Estimates, from a fitted model

For each compound: ML-estimated static dielectric constant; ML-estimated E_g [electron volts]; ML-estimated volume per atom [Å³]
AsO2F 7.3 4.8 12.63
NaSrVO4 10.0 3.7 14.28
CaMg2V2O8 9.3 3.3 11.89
Eu0.94Ba0.06F3 (Pnma) 9.8 4.5 13.07
Sr4Tb2HfNb2S14 28.0 1.3 22.7
Ba7NaVSi2O14 14.9 3.5 16.63
Li0.2Cd0.2Zn0.8P2 11.3 1.8 19.55
Nb2Hg5Sb2S15 31.6 1.9 24.0
CaIF 8.3 6.2 25.0
AlBaO4Tb 15.4 5.7 14.56
F4MgNa2 5.9 10.6 12.02
barium pyroborate (Ba2B2O5) 8.9 5.5 15.37
NaSbTeO6 8.9 3.4 12.91
potassium metathiosilicate (K2SiS3) 7.0 3.7 27.0
Y2TiSnS7 24.7 1.0 21.3
ZnW2O7 11.1 3.8 14.02
SnBi4S8 65 0.9 24.9
Na3Lu2B3O9 9.7 5.3 11.74
Y2B9HO17 7.6 7.5 9.34
BaRh0.3Au1.7F8 (P4/mcc, #124) 5.2 2.8 16.20
MnLa2TiO6 33.5 1.8 12.71
InAlO3 11.4 4.3 10.66
In2O2.82S0.18 13.5 3.1 13.28
SiTePbO6 19.9 4.0 13.10